Neural-network predictions (not simulated directly):

ML-DFT-r2SCAN predicts that largely disordered AlCa on top of amorphous HfO2 (remark: a learned potential made the glass) has an unrelaxed work of adhesion of 2.80 J m-2.
ML-DFT-HSE06 predicts that CrSrC3 [C2/m] has an estimated band gap Eg of 0.60 eV.